UCrO6 has an ML-estimated mean atomic volume of approximately 16.30 Å³.